Formula & Symmetry & Functional & Predicted energy gap [eV] \\
\hline
strontium indium phosphide SrIn2P2 & P6_3/mmc & an ML model of an optimally tuned hybrid & 1.09 \\
thallium molybdenum chloride TlMo6Cl13 & P-1 & ML-HSE06 hybrid DFT & 3.58 \\
Ga14In3Ge8O13 & C2/c & ML-HSE06 hybrid DFT & 0.00 \\
C13H15N3S & Cc & ML-HSE06 hybrid DFT & 3.79 \\
CaSrB4H16 & Pmn2_1 & ML-DD-r2SCANH with spin-orbit coupling & 9.19 \\
In6Ge3PdSe16S5 & P-1 & ML-HSE06 hybrid DFT & 1.62 \\
C2H6O6S2Zn & Cc & ML-HSE06 hybrid DFT & 6.01 \\
PbBeCuTlS4 & I-4 & ML-HSE06 hybrid DFT & 1.19 \\
zinc titanium telluride Zn2TiTe4 & I-4 & ML-HSE06 hybrid DFT & 1.17 \\
AuGa3Se4S & P2_1/m & ML-HSE06 hybrid DFT & 1.78 \\
C20H24BrNO3 & P1 & ML-HSE06 hybrid DFT & 4.45 \\
barium strontium manganese oxide Ba3Sr3Mn2O10 & Cm & ML-HSE06 hybrid DFT & 3.49 \\
RbAgZrBr6 & P-1 & ML-HSE06 hybrid DFT & 3.23 \\
Rb3Na(TeO3)2 & P-3 & ML-HSE06 hybrid DFT & 4.72 \\
gallium silver bismuth arsenide Ga3Ag4Bi8As8 & F222 & ML-HSE06 hybrid DFT & 0.00 \\
rubidium cadmium phosphide RbCdP & P4/nmm & ML-HSE06 hybrid DFT & 1.19 \\